Estimated by a model fitted to DFT

ML-predicted r²SCAN+rVV10 gives Cs2TeBr6(100) covered by ZrW2(100) (remark: this method failed a lab check: work of separation) a work of separation of 0.68 J/m².

ML-predicted r²SCAN+rVV10 predicts that TlBr(110) covered by body-centered cubic W(110) (remark: this method failed a lab check: work of separation) has a work of separation of 1.13 J/m².

ML-predicted r²SCAN+rVV10 gives cubic ZrO2(110) covered by NbTe2(20-1) (remark: this method failed a lab check: work of separation) a work of separation of 0.45 J/m².

ML-predicted r²SCAN+rVV10 predicts that C2/c CaGa4O7(20-1) on Pnma GeS(100) has a work of separation of 1.1 J/m².

ML-predicted r²SCAN+rVV10 gives HfB2(11-20) covered by ZrW2(100) a work of separation of 5.64 J/m².

ML-predicted r²SCAN+rVV10 predicts that TiSb2(112) covered by Ti2O(0001) has a work of separation of 3.27 J/m².

ML-predicted r²SCAN+rVV10 gives tetragonal BaTiO3(110) covered by Mo3Te4(01-12) (remark: this method failed a lab check: work of separation) a work of separation of 0.53 J/m².

ML-predicted r²SCAN+rVV10 predicts that P213 CoSi(100) on R-3m NaScO2(10-14) (remark: this method failed a lab check: work of separation) has a work of separation of 1.32 J/m².